Calculated results with some random noise added

beta-Ga2O3 in C2/m, first-neighbour pair formed by a single Cl atom replacing O and a single Ca atom replacing Ga / approximate HSE06 / neutral-state association energy 4.36 eV